{"formula": "triclinic Mg₂Zn₁₂CdSe₁₅", "sg": "P1", "case": "Seᵢ", "xc": "ML-r2SCAN with HSE06 band edges", "remark": "further charges may be stable", "ε(+/0) − Ev [eV]": 0.38}
{"formula": "LiBe4P3", "sg": "I4mm", "case": "Be on Li's site", "xc": "ML-hybrid DFT (HSE06)", "remark": "further charges may be stable", "ε(+/0) − Ev [eV]": 1.42}
{"formula": "triclinic Ca₃TiO₅", "sg": "P1", "case": "Li_{Ca}", "xc": "ML-r2SCAN with HSE06 band edges", "remark": "further charges may be stable", "ε(+/0) − Ev [eV]": 0.86}
{"formula": "hexagonal CaP", "sg": "P6̄2m", "case": "C_{P}", "xc": "ML-r2SCAN+rVV10 with HSE06 band edges", "remark": "further charges may be stable", "ε(+/0) − Ev [eV]": 0.39}
{"formula": "K3BAs2", "sg": "P42/mnm", "case": "interstitial H", "xc": "ML-r2SCAN+rVV10 with HSE06 band edges", "remark": "further charges may be stable", "ε(+/0) − Ev [eV]": 0.55}
{"formula": "double perovskite La₂ZnPtO₆", "case": "Pm_{Zn}", "xc": "ML-DD-RSH-CAM", "remark": "further charges may be stable; 4f levels left out", "ε(+/0) − Ev [eV]": 3.07}
{"formula": "monoclinic SrMg₅O₆", "sg": "C2/m", "case": "Al_{Mg}", "xc": "ML-r2SCAN with HSE06 band edges", "remark": "further charges may be stable", "ε(+/0) − Ev [eV]": 5.11}
{"formula": "orthorhombic Li₂(OH)Cl", "sg": "Pnma", "case": "Clᵢ", "xc": "ML-hybrid DFT (HSE06)", "remark": "further charges may be stable", "ε(+/0) − Ev [eV]": 1.94}
{"formula": "CoV3O6", "sg": "R-3", "case": "V vacancy", "xc": "ML-r2SCAN with HSE06 band edges", "remark": "further charges may be stable", "ε(+/0) − Ev [eV]": 0.75}
{"formula": "cubic Ag₃BiAl₄O₁₂", "sg": "Im3̄", "case": "Sr_{Ag}", "xc": "ML-r2SCAN with HSE06 band edges", "remark": "further charges may be stable", "ε(+/0) − Ev [eV]": 0.34}
{"formula": "cubic BiRhS", "sg": "P2₁3", "case": "Hᵢ", "xc": "ML-hybrid DFT (HSE06)", "remark": "further charges may be stable", "ε(+/0) − Ev [eV]": 0.88}
{"formula": "monoclinic ordered GeTe₀.₂Se₀.₈", "sg": "Pm", "case": "Ni_{Ge}", "xc": "ML-hybrid DFT (HSE06)", "remark": "further charges may be stable", "ε(+/0) − Ev [eV]": 0.01}